{"compound": "CrZrSnO6", "space_group": "P42nm", "method": "ML-r2SCAN+U", "remark": "without LO-TO splitting", "maximum zone-center phonon frequency (no LO-TO splitting) [cm-1]": 780}
{"compound": "crystalline Hf₃ZrN₄ gate electrode on HfO₂, with 2 O/nm² at the interface", "method": "ML-r2SCAN", "remark": "a learned potential made the glass", "unrelaxed work of separation [J m⁻²]": 4.29}
{"compound": "aluminum containing dissolved indium at 550 kelvin", "method": "ML-r2SCAN", "GB segregation free energy [eV]": -0.51}
{"compound": "BaCeV₂O₈", "space_group": "#164", "method": "ML-HSE06", "m_h [mₑ]": 2.61}
{"compound": "HfCuSnAs (1 1 2) surface", "space_group": "#129", "method": "ML-r2SCAN", "specific surface energy [J m⁻²]": 0.92}
{"compound": "Ba₂CuTeO₆", "space_group": "#36", "method": "ML-r2SCAN+U", "m_h [mₑ]": 4.8}
{"compound": "LaScO₃/LaₓY₁₋ₓLuO₃ (x = 0.5) heterojunction, pseudomorphic on BaSnO₃(001)", "method": "an ML model of a dielectric-dependent hybrid + SOC", "remark": "this method failed a lab check", "VBM of LaScO₃ relative to La₀.₅Y₀.₅LuO₃ [eV]": -0.37}
{"compound": "MgBiSBr₄", "space_group": "#139", "method": "ML-r2SCAN", "shear modulus [GPa]": 6.8}